Estimates, from a fitted model

For each compound: ML-estimated a-axis lattice constant [Å]; ML-estimated volume per atom [Å³/atom]; ML-estimated bulk modulus [gigapascals]; ML-estimated highest phonon frequency [THz]
RbAs₂Rh₂ (I4/mmm, No. 139): 4.054, 22.1, 50, 9.15
YFe₁.₆Ni₀.₄Si₂ (I4/mmm, No. 139): 3.908, 15.16, 130, 12.1
F₆OsZn (P4̄c2, No. 116): 5.216, 13.14, 27, 19.5
Ta₀.₆₈Mn₂.₃₂ (P6₃/mmc, No. 194): 5.118, 13.05, 160, 9.49
V₂As₀.₅₃O₀.₄₇C (P6₃/mmc, No. 194): 3.116, 10.86, 220, 20.6
CaWO₃ (Pm3̄m, No. 221): 4.052, 11.97, 190, 21.0
Ba₃InClO₄ (I4/mcm, No. 140): 8.08, 20.1, 65, 17.9
K₄In₇Sn₂ (R3̄m, No. 166): 7.58, 34.4, 22, 5.72
YbFePO (P4/nmm, No. 129): 3.708, 14.40, 110, 16.6
SrAl₃Au (I4mm, No. 107): 4.508, 21.2, 71, 9.08
Ba₀.₂₃Sr₀.₇₇MoO₄ (I4₁/a, No. 88): 5.463, 15.02, 65, 26.6
NdO₂C₂ (P4/mbm, No. 127): 5.962, 13.34, 90, 59.9
AgK2YbTa2O8 (P-3m1): 5.382, 14.09, 100, 25.5
SmGe₂Rh₂ (I4/mmm, No. 139): 4.122, 17.63, 130, 8.39
Bi2Se0.98O0.74Te0.915W0.305 (R-3m): 4.717, 26.5, 50, 11.9
EuAsTe (P4/nmm, No. 129): 4.998, 29.2, 40, 5.77